Calculated results with some random noise added

approximate HSE06 run on polar orthorhombic HfO2, La at a site normally held by Hf and Zr substituting for Hf on neighbouring sites (remark: the host may rearrange around La_Hf–Zr_Hf(+1)) finished: +1/0 thermodynamic level (from VBM) = 0.41 eV